Properties predicted by machine learning for materials that may not exist

1. Cs2HgO2 in I4/mmm: ML-HSE06 hybrid DFT estimated VBM–CBM gap 3.46 eV
2. Nb3AlGaC3 in I-4m2: ML-HSE06 hybrid DFT estimated VBM–CBM gap 0.00 eV
3. ordered Ba2Hf0.875Zr0.125RuO6 in P-62m: ML-HSE06 hybrid DFT estimated VBM–CBM gap 1.29 eV
4. CsNa13Mg3Ge24C2 in I41/a: ML-HSE06 hybrid DFT estimated VBM–CBM gap 0.99 eV
5. Bi5Y11O24 in P-1: ML-HSE06 hybrid DFT estimated VBM–CBM gap 3.37 eV
6. NbO2F in Amm2: ML-HSE06 hybrid DFT estimated VBM–CBM gap 3.43 eV
7. Ba3ZrTi2O9 in C2/m: ML-HSE06 hybrid DFT estimated VBM–CBM gap 3.55 eV
8. BaBiSbO6 in P-31c: ML-HSE06 hybrid DFT estimated VBM–CBM gap 3.32 eV
9. Zn3Sc2N4 in P63/mmc: ML-HSE06 hybrid DFT estimated VBM–CBM gap 1.87 eV
10. K2H2V2O7·6H2O in C2/c: ML-HSE06 hybrid DFT estimated VBM–CBM gap 5.22 eV
11. ordered MnCrAs0.5P0.5 in C2: ML-HSE06 hybrid DFT estimated VBM–CBM gap 0.00 eV
12. MgSn3Sb16Se28 in Pbcn: ML-HSE06 hybrid DFT estimated VBM–CBM gap 1.15 eV